Surrogate-model predictions

According to estimated r²SCAN, K migration by the vacancy mechanism in C [Fd-3m] (diamond-cubic, on C's site, paired with a vacancy of C, charge +1) has a migration barrier of 8.14 eV.
At the surrogate HSE level, migration of the Zn interstitial in cubic carborundum (SiC) [F-43m] (3C, net charge 0) shows a migration barrier of 1.53 eV.
At the estimated r²SCAN level, migration of the Cu interstitial in orthorhombic yttrium trifluoride (YF3) [Pnma] (orthorhombic, doubly positive) shows a migration barrier of 1.54 eV.
At the ML-estimated HSE level, P migration by the interstitial mechanism in Cu2O [Pn-3m] (cuprite, charge -1) shows a migration barrier of 0.93 eV.